Estimates from a network trained on simulations for known or invented materials (not simulated directly)

ML-HSE06 run on Sr2Nb5GaMoO15 (space group No. 33) finished: optical dielectric constant = 6.80
ML-r2SCAN run on crystalline V3YN4 on amorphous ZrO2 with 2 O/nm² between them (remark: a learned potential made the glass; this method failed a lab check) finished: effective work function (EWF) = 4.02 eV
ML-r2SCAN run on melt-quenched amorphous Ge0.47Te0.22Se0.19S0.12 (remark: a learned potential made the glass) finished: static dielectric constant = 23.1
ML-r2SCAN with HSE06's shift run on melt-quenched amorphous Ti0.51Ta0.28La0.21Ox (remark: a learned potential made the glass; this method failed a lab check) finished: predicted Tauc gap energy E_T = 4.30 eV
ML-r2SCAN run on Na2LiO(NO3) (space group Pca21) finished: predicted band gap = 2.41 eV
ML-r2SCAN+rVV10 run on RbNdS2 (10-14)/gallium phosphide (110) stack (remark: this method failed a lab check) finished: interface separation energy = 0.52 J/m^2
ML-r2SCAN with HSE06 band edges run on HfGe2 on Ga2AsSb(110) (remark: this method failed a lab check) finished: n-type barrier height = 0.08 eV
ML-r2SCAN run on Cr2AlB2 (space group No. 127) finished: bulk modulus K = 257 GPa
ML-r2SCAN+rVV10 run on SrCuAs (space group No. 154) finished: predicted band gap = 0.33 eV
ML-r2SCAN+rVV10 run on CaZn2Cd2S5(01-12) (space group No. 146), from the bulk band edges finished: IP = 5.96 eV
ML-HSE06 run on OsBeSi (space group No. 43), missing Os atom (VOs) (remark: further charges may be stable) finished: E(+/0) - E_VBM = 0.42 eV
ML-r2SCAN run on Al, dilute In impurity finished: enthalpy of dissolution of the solute from its elemental form = 0.82 eV